Learned estimates of DFT results for known or invented materials.

When a (101)-oriented surface of ZrNiSi (#62) is calculated with ML-r²SCAN, the r²SCAN adsorption energy of OH is -2.24 eV.
We ran ML-r²SCAN on a (111)-oriented surface of CrNi3 (#221) and found that its F adsorption energy (r2SCAN) is -1.04 eV.
When a (201)-oriented surface of ordered YTe0.2S0.8 (#12) is calculated with an ML model of the study of adsorption in HSE06+D4 (starting from r2SCAN+rVV10's structures), the HSE06-D4 adsorption energy of CO is -1.35 eV.
When a (100)-oriented surface of ordered Ta0.75Nb0.25O2 (#136) is calculated with ML-RPBE, the adsorption energy of CO calculated with the RPBE functional is -1.06 eV.
We ran an ML model of the study of adsorption in HSE06 (starting from r2SCAN's structures) on a (001)-oriented surface of LaYPtAu (#38) and found that its CO adsorption energy (HSE06) is -1.22 eV.
When a (11-2)-oriented surface of InTaO4 (indium orthotantalate) (#12) is calculated with an ML model of the study of adsorption in HSE06 (starting from r2SCAN's structures), the OH adsorption energy (HSE06) is 1.85 eV.
When the (100) surface of TmTa3C4 (Cmmm) is calculated with ML-RPBE, the DFT-RPBE adsorption energy E_ads of H is -0.16 eV.
We ran an ML model of the study of adsorption in HSE06+D4 (starting from r2SCAN's structures) on the (20-3) surface of Hf5TiN6 (C2/m) and found that its HSE06-D4 adsorption energy of H2O is -1.11 eV.
We ran ML-r²SCAN on a (311)-oriented surface of GdLa2 (#227) and found that its Cl adsorption energy (r2SCAN) is -3.29 eV.
We ran an ML model of the study of adsorption in HSE06+D4 (starting from r2SCAN's structures) on a (100)-oriented surface of C8H2O4Cl4 (#14) and found that its energy of adsorption of fluorine from D4-corrected HSE06 is 1.13 eV.
When a (001)-oriented surface of Zr3Al3Ir10Pt5 (#139) is calculated with ML-RPBE, the DFT-RPBE adsorption energy E_ads of H is -0.32 eV.
When a (001)-oriented surface of Mo5NiB2 (#140) is calculated with an ML model of the study of adsorption in HSE06 (starting from r2SCAN's structures), the hybrid-DFT (HSE06) adsorption energy for *H is -1.05 eV.
When a (110)-oriented surface of CaLaSn4 (#63) is calculated with ML-RPBE, the DFT-RPBE adsorption energy E_ads of Cl is -1.70 eV.
We ran ML-RPBE on the (11-1) surface of SrMo2O6 (C2/m) and found that its DFT-RPBE adsorption energy E_ads of O is 0.35 eV.
When a (111)-oriented surface of CoAlGa (#216) is calculated with ML-r²SCAN, the r²SCAN adsorption energy of NH3 is -0.98 eV.
When the (131) surface of Ni2VC3 (C2/m) is calculated with ML-r²SCAN, the r²SCAN adsorption energy of OH is -0.60 eV.
When the (110) surface of Si14GePdC16 (P-421c) is calculated with ML-RPBE, the DFT-RPBE adsorption energy E_ads of O is -0.14 eV.
When a (001)-oriented surface of GeSCl2 (#52) is calculated with ML-RPBE, the DFT-RPBE adsorption energy E_ads of N is 2.60 eV.
We ran ML-RPBE on a (01-12)-oriented surface of ScCu4Si2 (#166) and found that its DFT-RPBE adsorption energy E_ads of H is -0.35 eV.
When a (100)-oriented surface of LiLa4Pt3 (#139) is calculated with ML-RPBE, the adsorption energy of OH calculated with the RPBE functional is -1.97 eV.
We ran ML-RPBE on a (021)-oriented surface of Sn2HfPt5 (#72) and found that its DFT-RPBE adsorption energy E_ads of N is 0.69 eV.
When a (010)-oriented surface of MnPd5 (#65) is calculated with ML-RPBE, the adsorption energy of OH calculated with the RPBE functional is 0.70 eV.
We ran ML-r²SCAN on a (001)-oriented surface of W3MoReC5 (#6) and found that its N adsorption energy (r2SCAN) is -1.51 eV.
When a (051)-oriented surface of Th5GeS4 (#71) is calculated with an ML model of the study of adsorption in HSE06+D4 (starting from r2SCAN's structures), the energy of adsorption of sulfur from D4-corrected HSE06 is -2.44 eV.
We ran ML-RPBE on a (100)-oriented surface of Hf3PdSn7 (#25) and found that its DFT-RPBE adsorption energy E_ads of N is -1.14 eV.
When a (010)-oriented surface of K2Hf2S5 (#15) is calculated with ML-RPBE, the DFT-RPBE adsorption energy E_ads of H is 1.13 eV.
When a (10-10)-oriented surface of TiCrC2 (#194) is calculated with an ML model of the study of adsorption in HSE06+D4 (starting from r2SCAN's structures), the HSE06-D4 adsorption energy of CO is -1.71 eV.
We ran ML-BEEF-vdW, on RPBE's structures on a (11-20)-oriented surface of Ru2Co4GaSi (#166) and found that its BEEF-vdW oxygen adsorption energy E_ads is -0.33 eV.
When the (130) surface of Ho4Ga9Co4Sn3 (Cmmm) is calculated with an ML model of the study of adsorption in HSE06 (starting from r2SCAN's structures), the hybrid-DFT (HSE06) adsorption energy for *S is -2.38 eV.
When a (201)-oriented surface of CuZn4AlS6 (#4) is calculated with an ML model of the study of adsorption in HSE06 (starting from r2SCAN's structures), the hybrid-DFT (HSE06) adsorption energy for *H is 1.01 eV.
When a (111)-oriented surface of NbCuGe (#129) is calculated with ML-RPBE, the DFT-RPBE adsorption energy E_ads of N is -0.42 eV.
We ran ML-RPBE on the (100) surface of Pt3NiC (Pm-3m) and found that its DFT-RPBE adsorption energy E_ads of N is 0.11 eV.